Output of a DFT surrogate for known or invented materials (not simulated directly):

ML-r2SCAN run on intermetallic ZrNbPdAu (No. 99) finished: C13 = 133 GPa
ML-r2SCAN+rVV10 run on BaY2Se3 (P-3m1) finished: C13 = 53 GPa
ML-r2SCAN+rVV10 run on AgInGeS4 (No. 82) finished: C13 = 31 GPa
ML-r2SCAN run on intermetallic Ca2AuZn4Ga3 (No. 11) finished: C13 = 56 GPa
ML-r2SCAN+U run on cobalt tantalum nickel oxide Co2Ta2NiO8 (No. 15) finished: C13 = 125 GPa
ML-r2SCAN+U run on magnesium manganese oxide Mg3Mn2O8 (No. 2) finished: C13 = 69 GPa
ML-r2SCAN+U run on barium yttrium copper sulfide Ba2Y2Cu4S11 (No. 65) finished: C13 = 44 GPa
ML-r2SCAN run on intermetallic Zr3Pd2RuSn3 (No. 189) finished: C13 = 115 GPa
ML-r2SCAN run on intermetallic CaPt2AuFe6 (No. 47) finished: C13 = 98 GPa
ML-r2SCAN run on chromium molybdenum nickel boride Cr2MoNiB3 (No. 63) finished: C13 = 145 GPa
ML-r2SCAN run on intermetallic YZr11 (No. 191) finished: C13 = 56 GPa
ML-r2SCAN run on intermetallic Ca6AlAg4Pd (No. 123) finished: C13 = 32 GPa
ML-r2SCAN run on GdBi2O4I (No. 139) finished: C13 = 31 GPa
ML-r2SCAN+rVV10 run on Hf2Mn3Se (Cm) finished: C13 = 45 GPa
ML-r2SCAN run on nickel gallium arsenide Ni12Ga3As (No. 123) finished: C13 = 166 GPa
ML-r2SCAN run on GeTaN3 (P61) finished: C13 = 104 GPa
ML-r2SCAN run on Ge12Te5Bi (Immm) finished: C13 = 30 GPa
ML-r2SCAN+rVV10 run on Sn4TeSe2O (No. 10) finished: C13 = 37 GPa
ML-r2SCAN+U run on AsW5O12 (C2) finished: C13 = 114 GPa
ML-r2SCAN run on intermetallic ZrRu4CuAl2 (No. 123) finished: C13 = 165 GPa
ML-r2SCAN+rVV10 run on nickel indium selenide NiIn2Se4 (No. 1) finished: C13 = 24 GPa
ML-r2SCAN run on intermetallic Ta2Nb5Fe2 (No. 2) finished: C13 = 133 GPa
ML-r2SCAN run on intermetallic YZr3Co8 (No. 160) finished: C13 = 99 GPa
ML-r2SCAN+rVV10 run on CaZnCdGeTe4 (Pna21) finished: C13 = 25 GPa